| compound | space group | method | shear modulus [GPa] |
|---|---|---|---|
| LiPd2Ta2 | P63/mmc | ML-DFT (r2SCAN) | 49 |
| Cu2C4Se2H3SCl | P-1 | ML-r2SCAN+rVV10 | 11 |
| MgSi4C4 | R-3m | ML-DFT (r2SCAN) | 163 |
| HfNbSi2SbS | P4/nmm | ML-DFT (r2SCAN) | 99 |
| LaNiSn | P63mc | ML-DFT (r2SCAN) | 29 |
| NaSr2Li9Rh6O18 | P21/m | ML-DFT (r2SCAN) | 62 |
| La2Cu2O5 | Cc | ML-r2SCAN+U+rVV10 | 53 |
| HfZn6Al7Sb6As7C | R3 | ML-r2SCAN+rVV10 | 34 |
| YPd3W4 | Pm-3n | ML-DFT (r2SCAN) | 82 |
| Ga7RhTi8O28 | P1 | ML-DFT (r2SCAN) | 49 |
| lithium hafnate | C2/c | ML-r2SCAN+rVV10 | 71 |
| Sr3Fe2TiO8 | P4/mmm | ML-r2SCAN+U | 84 |